A fitted model's guesses for known or invented materials (not first-principles results).

ML-r2SCAN+rVV10 run on SbAsTe3 (P21/m) finished: glass limit of κ_lat = 0.323 W/(m·K)
ML-DFT (r2SCAN) run on Ba2Ir2Al (C2/c) (remark: probably metallic, and in good metals electrons carry most of the heat) finished: glass limit of κ_lat = 0.423 W/(m·K)
ML-DFT (r2SCAN) run on CuTa2S4 (Pmc21) (remark: probably metallic, and in good metals electrons carry most of the heat) finished: glass limit of κ_lat = 0.781 W/(m·K)
ML-DFT (r2SCAN) run on Ga4Co15Sn2Ge3 (I4/m) (remark: probably metallic, and in good metals electrons carry most of the heat) finished: glass limit of κ_lat = 1.12 W/(m·K)